These calculated values have been blurred a little, so none is exact.

Checked the approximate PBE0 E(2+/+) - E<sub>VBM</sub> for the (O<sub>i</sub>–Ge<sub>Ga</sub>) defect complex in monoclinic gallium(III) oxide and got 1.37 eV.
Using approximate r2SCAN+rVV10 with HSE06 band edges, we find that the ΔE<sub>c</sub> (GaSb relative to Zn<sub>2</sub>SnO<sub>4</sub>) for the cubic GaSb (110)/orthorhombic Zn<sub>2</sub>SnO<sub>4</sub> (010) [spinel (110)] heterojunction is 0.26 eV.
For the ΔE<sub>c</sub> (Ge<sub>2</sub>Sb<sub>2</sub>Te<sub>5</sub> relative to TlI) of the trigonal Ge<sub>2</sub>Sb<sub>2</sub>Te<sub>5</sub> (0001)/orthorhombic TlI (001) heterojunction, approximate r2SCAN+rVV10 with HSE06 band edges yields -1.37 eV.
The ΔE<sub>m</sub> for 3D migration for the Au–vacancy pair moving on the Co sublattice in fluorite-type cobalt disilicide (Fm-3m, #225), according to approximate r²SCAN, is 2.32 eV.
The approximate r2SCAN+rVV10 value of the work of separation without relaxation for Au (100)/1L WSi<sub>2</sub>N<sub>4</sub> is about 0.54 J m⁻².
Our approximate HSE estimate of the E(2+/+) - E<sub>VBM</sub> for the (Si<sub>Sc</sub>–Mg<sub>Sc</sub>) defect complex in bixbyite scandia is 0.79 eV.
We report the approximate r²SCAN free energy change per solute atom on segregation from the bulk to grain boundaries for gold in ruthenium at 900 K as -0.6 eV.
If approximate HSE is used for substitutional P on the As site at the Al<sub>0.25</sub>Ga<sub>0.75</sub>As/GaAs(001) interface (1.56 x 10^14 cm^-2), the resulting change in the band discontinuities ΔE<sub>v</sub> and ΔE<sub>c</sub> (Al<sub>0.25</sub>Ga<sub>0.75</sub>As minus GaAs) is about 0.0 eV.
What does approximate HSE give for the impurity energy at the interface relative to the Ge interior of an interstitial oxygen impurity at the film-substrate interface of Si<sub>0.5</sub>Ge<sub>0.5</sub> on Ge(001) (1.55 x 10^14 cm^-2) (remark: the alloy is an ordered stand-in)? about -1.8 eV.
Approximate HSE puts the pair binding energy (neutral pair from neutral constituents, positive = bound) for the (N<sub>O</sub>–Li<sub>Ga</sub>) defect complex in monoclinic gallium(III) oxide at about 1.56 eV.
The short answer is that the approximate HSE pair binding energy (neutral pair from neutral constituents, positive = bound) for the (O<sub>i</sub>–C<sub>Si</sub>) defect complex in α-quartz silica (P3<sub>2</sub>21, #154) is about 1.1 eV.
Checked the approximate r2SCAN (VASP, relaxed, cells: 2) segregation energy relative to the bulk for the Ga-doped a-Ti<sub>0.50</sub>Si<sub>0.50</sub>/Si contact (sample 1, dopant on Si site 2 in plane 5, with 4 Si neighbors) and got about -0.8 eV.
Here the segregation energy relative to the bulk for P for Si in plane 3 (site 1, with 1 Ge and 3 Si as neighbours) at a contact of amorphous Ti0.50(Si,Ge)0.50 on Si0.5Ge0.5, wide sample 10 is given by approximate r2SCAN (VASP, unrelaxed, k points: 3) as about -0.80 eV.
If you need the impurity energy at the interface relative to the Ge interior for interstitial F at the Ge/Si(111) interface (1.95 x 10^14 cm^-2) (remark: another sort of site lies lower), approximate HSE gives -0.07 eV.
Evaluating the E<sub>CBM</sub> - E(+/0) for O on C's site next to a vacancy of C in C (Fd-3m) with approximate HSE gives about 3.72 eV.
The solute segregation energy at the strongest trapping site that approximate r²SCAN assigns to Ta in Au at 700 K is -0.22 eV.
